Surrogate-model predictions

We ran ML-r2SCAN+rVV10 on tetragonal WB(001) on orthorhombic YSi(010) and found that its ideal work of separation (W_sep) is 2.5 J/m².